The numbers that follow are not calculations or measurements: all are machine-learned estimates of what the specified method would give. Some random noise has been added.

Evaluating the E_bind (neutral pair from neutral constituents, positive = bound) for the vacancy-antimony pair (V_{Se}–Sb_{Zn}) in zincblende ZnSe (F-43m) with estimated HSE06 gives about 2.8 eV.
Estimated Eb (energy released on pairing) for neutral defects for Be on Ge's site next to vanadium on Ge's site in diamond-cubic Ge (Fd-3m) (estimated HSE06): about 0.7 eV.
Note that the estimated r2SCAN+rVV10 relaxed work of separation for TiN(001) on La-ended La₂SiO₅(010) with Al at 0.35 monolayer coverage between them (remark: this method failed a lab check: a work of adhesion's change between two substrates) is about 0.93 J m⁻².
Estimated E$_b$ for neutral defects (positive if bound) for Y on La's site next to interstitial Fe in rhombohedral LaAlO3 (R-3c) (estimated HSE06): about 1.20 eV.
For a complex of As at a site normally held by Se and Pt on the W sublattice at nearest-neighbour separation in ML WSe₂, the pair binding strength (energy by which the neutral pair lies below its separate neutral constituents) at the estimated HSE06 level of theory is about 1.17 eV.
For substitutional Be on the Si site at the junction of HfGe₂ (C49) and Si(100) (remark: an idealized interface), the estimated r²SCAN dopant segregation energy is -1.61 eV.
When the Sn-on-Si substitution where a-TiO₂ meets Si(100) (remark: an idealized interface; a learned potential made the glass) is treated with estimated r²SCAN, the segregation energy per atom (most stable interface position minus a position inside the semiconductor) is about -0.2 eV.
The estimated r2SCAN+rVV10 prediction for the relaxed work of separation (cost per unit area of detaching the film, with the impurity on the more favourable face) of an interface holding 9.8 atoms of F per square nanometre between Be(0001) and NiSi₂(110) (remark: this method has passed no lab check, and failed one on pairs that react) is about 1.2 J m⁻².
The value we adopt for the estimated HSE06 neutral binding energy (referenced to the two isolated neutral defects, positive if pairing is favoured) of a single Ru adatom and the Bi_Mo substitutional defect on neighbouring sites in ML MoSe₂ is 2.1 eV.
The entry for a single N3InV defect in Si records the estimated HSE06 full dissociation energy (cost of separating the cluster into a vacancy and individual dopants, all neutral) as 8.6 eV.
Going by estimated r²SCAN, the minimum segregation energy (interface minus semiconductor interior, at the most favourable site) for the B interstitial at the interface of Si(111) with an overlayer of Al (remark: an idealized interface) should be about -2.9 eV.
